| crystal | space group | theory | Young's modulus [GPa] |
|---|---|---|---|
| Li$_{16}$Nb$_3$SnSe$_{16}$ | #144 | ML-r2SCAN | 31 |
| NdAgAs$_2$ | #62 | ML-r2SCAN | 114 |
| Y3ScCo3Pd4Ru | Cmc21 | ML-PBEsol | 114 |
| ScAcO$_2$Te | #63 | ML-r2SCAN+rVV10 | 101 |
| Sr$_3$Pd$_7$Sn$_2$ | #166 | ML-r2SCAN | 84 |
| C$_9$H$_{11}$BrN$_4$ | #2 | ML-r2SCAN+rVV10 | 12 |
| CsY2BiO6 | R-3 | ML-r2SCAN | 66 |
| V$_3$Al$_2$C | #213 | ML-r2SCAN | 328 |